| Crystal | Symmetry | System | Theory | Remark | Result |
|---|---|---|---|---|---|
| AgCuSb2S4 | #26 | - | ML-r²SCAN | - | shear modulus G 18 GPa |
| amorphous Si0.82Sr0.18O1.82 | - | - | ML-r²SCAN+rVV10 | a learned potential made the glass | Young's modulus 62 GPa |
| Hf0.66Co0.19B0.15 glass | - | - | ML-r²SCAN | a learned potential made the glass | ρ 12.9 g/cc |
| stack of two TaCrSe5 monolayers | - | - | ML-r²SCAN+rVV10 | this method failed a lab check | energy per unit area required to separate the layers 0.39 J m⁻² |
| Ge2WO6 (0 1 2) surface | #2 | - | ML-r²SCAN+U | - | surface energy γ 0.7 J m⁻² |
| Cs2Ca2US6 | #12 | neutral v_Cs, μ_Cs at the Cs-rich limit | ML-r²SCAN+rVV10 | - | ΔEf 4.2 eV |
| CaTiNbCu2 (0001) surface | #164 | - | ML-r²SCAN+rVV10 | - | surface energy γ 0.8 J m⁻² |
| Zn0.5Mg0.5S0.625Se0.375/In0.0625Al0.9375As0.125P0.875 heterojunction (substrate: GaAs(001)) | - | - | ML-HSE06 + spin-orbit coupling | this method failed a lab check | conduction-band offset (In0.0625Al0.9375As0.125P0.875 minus Zn0.5Mg0.5S0.625Se0.375) -0.4 eV |
| NaTaO3/BaxPb1−xTiO3 (x = 0.5) heterojunction (substrate: AgTaO3(001)) | - | - | an ML model of a dielectric-dependent hybrid + spin-orbit coupling | this method failed a lab check | valence-band offset (NaTaO3 minus Ba0.5Pb0.5TiO3) -1.2 eV |
| monolayer WS2 on Cd(10-10) | - | - | ML-r²SCAN+rVV10 with HSE06 band edges | this method failed a lab check | n-type SBH 0.5 eV |
| Ba8AgGe3 | Amm2 | (001) surface | ML-r²SCAN | - | DFT-r2SCAN adsorption energy of atomic hydrogen -0.7 eV |
| a-HfO2 with a crystalline LuIr overlayer | - | - | ML-r²SCAN | a learned potential made the glass | unrelaxed W_sep 4.1 J m⁻² |
| FeP4 (iron tetraphosphide) | #14 | C_P, in the growth limit that most favours this defect | ML-r²SCAN with HSE06 band edges | further charges may be stable | ΔHf (EF = E_VBM + Eg/2) 2.0 eV |
| Ti5GaFe2Ni2Ru6 | P-4m2 | - | ML-PBEsol | - | predicted Eg 0.0 eV |
| NaMgSnNbO6 | #146 | - | ML-r²SCANh | - | static k value 15 |
| Ca2Rh2As (2 0 -1) surface | #15 | - | ML-r²SCAN | - | vacuum work function 3.2 eV |
| BaAu2O4 | #88 | F_O | ML-r²SCAN with HSE06 band edges | further charges may be stable | donor level (0/+) above Ev 1.8 eV |
| CaRu2O5 | C2/c | - | ML-r²SCAN+U and HSE06 | - | optical permittivity ε_opt 7.9 |
| W (tungsten) | - | dilute Mn impurity | ML-r²SCAN | - | heat of solution ΔH_sol from the pure element 0.6 eV |
| Ba2AuBi2 | #12 | - | ML-r²SCAN+rVV10 | - | predicted Eg 0.0 eV |
| Ag2Al2TeSe3 | #5 | F_Se, in the growth limit that most favours this defect | ML-r²SCAN+rVV10 with HSE06 band edges | further charges may be stable | ΔHf (EF = E_VBM + Eg/2) 1.8 eV |
| SrYO(BO3) | #62 | (1 1 0) surface plane | ML-r²SCAN+rVV10 | - | VBM depth below vacuum 5.1 eV |
| C3H6ClN3O4 | #36 | - | ML-r²SCAN+rVV10 | - | effective mass of electrons 5 m₀ |
| MgZr2Ag | #123 | - | ML-r²SCAN | - | shear modulus G 34 GPa |